The (1 1 1) surface plane of BaSrMnTe3 (space group Cmcm) (from the bulk band edges) was studied in ML-hybrid DFT (HSE06), where its ionization energy equals 5.10 eV.

Within ML-r2SCAN+rVV10 with HSE06 band edges, substitutional Li on the Zn site in Zn3Te2Se (space group Cc) (remark: further charges may be stable) is found to have a transition level above valence band (0/-1) of 0.04 eV.